Estimates, from a fitted model

Columns: ML-estimated static dielectric constant ε(0); ML-estimated thermal conductivity [W/m·K]; ML-estimated formation enthalpy [eV/atom]; ML-estimated bulk modulus [GPa]; ML-estimated Debye temperature [K]
PbSn<sub>0.3</sub>Ti<sub>0.7</sub>O<sub>3</sub> is 410 1.54 -2.2 88 300
FeH6RhS6 is 8 1.88 -0.33 29.9 300
Sr<sub>4</sub>TmLa<sub>3</sub>O<sub>10</sub> is 24 1.13 -3.5 100 380
Ca<sub>3</sub>LaSb<sub>3</sub>O<sub>12</sub> is 15 2.23 -2.6 149 490
Ga<sub>0.372</sub>Fe<sub>0.558</sub>O is 14 6.4 -1.8 164 480
Pr<sub>2</sub>Ga<sub>2</sub>MoO<sub>9</sub> is 18 1.63 -2.8 111 400
CdH<sub>4</sub>Pb<sub>2</sub>(BrO<sub>2</sub>)<sub>2</sub> [#99] is 19 0.77 -1.1 31.1 190
LiMn<sub>1.87</sub>Ti<sub>0.13</sub>O<sub>4</sub> is 14 3.68 -2.1 123 490